Compound & Symmetry & System & Functional & Energy required to interchange two atoms on nearby lattice sites [eV] \\
\hline
ZrIr2Si2 & I4/mmm & Ir and Si on each other's sites, charge: 0 & ML-r2SCAN & 2.99 \\
Nd$_{2}$CuTiO$_{6}$ & P$\bar{1}$ & one copper and one titanium atom with their lattice sites swapped, charge: 0 & ML-r2SCAN & 0.92 \\
Li$_{3}$BS$_{3}$ & Pnma & one lithium and one boron atom with their lattice sites swapped, charge: 0 & ML-r2SCAN & 1.66 \\
Ti3NiC & Cmcm & Ni and Ti on each other's sites, charge: 0 & ML-r2SCAN & 2.66 \\
CoTi2O2(PO4)2 & P21/c & Co and Ti on each other's sites, charge: 0 & ML-r2SCAN+U & 1.71 \\
Cs$_{2}$K$_{9}$RbSe$_{6}$ & P2$_{1}$2$_{1}$2$_{1}$ & one cesium and one potassium atom with their lattice sites swapped, charge: 0 & ML-r2SCAN+rVV10 & -0.02 \\
Ba8Ag2Au3 & C2/m & Au and Ag on each other's sites, charge: 0 & ML-r2SCAN & -0.10 \\
MgCoF$_{5}$ & C2/c & one magnesium and one cobalt atom with their lattice sites swapped, charge: 0 & ML-r2SCAN+U & 0.64 \\
Ba6Au3In & P21/m & Au and In on each other's sites, charge: 0 & ML-r2SCAN & 0.17 \\
Hf$_{2}$Fe$_{4}$Co$_{3}$Ge$_{3}$ & P3m1 & one iron and one hafnium atom with their lattice sites swapped, charge: 0 & ML-r2SCAN & 0.97 \\
Cr$_{4}$AlB$_{6}$ & Cmmm & one boron and one aluminum atom with their lattice sites swapped, charge: 0 & ML-r2SCAN & 5.17 \\
YPt5Sn2 & Immm & Pt and Sn on each other's sites, charge: 0 & ML-r2SCAN & 1.62 \\
SrNi5As3 & Cmcm & As and Ni on each other's sites, charge: 0 & ML-r2SCAN & 2.71 \\
Sn$_{3}$Te & I$\bar{4}$ & one tellurium and one tin atom with their lattice sites swapped, charge: 0 & ML-r2SCAN & 0.84 \\
VRhGa & P6$_{3}$/mmc & one rhodium and one gallium atom with their lattice sites swapped, charge: 0 & ML-r2SCAN & 1.20 \\
Tb$_{2}$Ni$_{3}$Ir & P2/c & one iridium and one terbium atom with their lattice sites swapped, charge: 0 & ML-r2SCAN & 3.05 \\
IrMoO$_{5}$ & C2/c & one molybdenum and one iridium atom with their lattice sites swapped, charge: 0 & ML-r2SCAN & 1.64 \\
Rb$_{2}$SiP$_{2}$ & Ibam & one rubidium and one silicon atom with their lattice sites swapped, charge: 0 & ML-r2SCAN & 4.31 \\
AgAlO$_{2}$ & R$\bar{3}$m & one silver and one aluminum atom with their lattice sites swapped, charge: 0 & ML-r2SCAN & 7.73 \\
KRh$_{2}$Sb$_{2}$ & I4/mmm & one potassium and one rhodium atom with their lattice sites swapped, charge: 0 & ML-r2SCAN & 4.10 \\
Al$_{3}$NbO$_{6}$ & Cmcm & one niobium and one aluminum atom with their lattice sites swapped, charge: 0 & ML-r2SCAN & 2.47 \\
Zr$_{2}$CSe & P6$_{3}$/mmc & one carbon and one selenium atom with their lattice sites swapped, charge: 0 & ML-r2SCAN & 3.87 \\
ZnPtO$_{2}$ & R$\bar{3}$m & one zinc and one platinum atom with their lattice sites swapped, charge: 0 & ML-r2SCAN+U & 0.94 \\
LaY$_{3}$Sb$_{2}$Pt$_{6}$Au$_{12}$ & Imm2 & one yttrium and one gold atom with their lattice sites swapped, charge: 0 & ML-r2SCAN & 1.36 \\
CaZrO$_{3}$ & I4/m & one calcium and one zirconium atom with their lattice sites swapped, charge: 0 & ML-r2SCAN & 1.32 \\
Ca$_{3}$Ge$_{2}$O$_{7}$ & Cmc2$_{1}$ & one calcium and one germanium atom with their lattice sites swapped, charge: 0 & ML-r2SCAN & 3.50 \\
InCo$_2$Na & Pmma & Co/In site exchange, charge: 0 & ML-r2SCAN & 1.15 \\
Ni$_{2}$SiS$_{4}$ & R$\bar{3}$ & one silicon and one nickel atom with their lattice sites swapped, charge: 0 & ML-r2SCAN & 2.58 \\
TiTaC$_{2}$ & I4$_{1}$/amd & one tantalum and one titanium atom with their lattice sites swapped, charge: 0 & ML-r2SCAN & 0.02 \\
ordered Mg$_{0.25}$Cd$_{0.75}$Te & P$\bar{4}$3m & one cadmium and one magnesium atom with their lattice sites swapped, charge: 0 & ML-r2SCAN+rVV10 & -0.03 \\
La$_{8}$FeCu$_{2}$ & C2/m & one copper and one lanthanum atom with their lattice sites swapped, charge: 0 & ML-r2SCAN & 1.47 \\
InBi24C15 & Amm2 & Bi and C on each other's sites, charge: 0 & ML-r2SCAN & 3.07 \\